Surrogate-model predictions

We ran ML-r2SCAN+rVV10 on the TiC(001)–Na(110) interface (remark: this method has passed no lab check, and failed one on pairs that react) and found that its ideal work of separation (W_sep) is 0.93 J/m2.
We ran ML-r2SCAN+rVV10 on the Nb2C(100) [Pnma]/ZrSiS(001) [P4/nmm] interface and found that its separation work is 2.19 J/m2.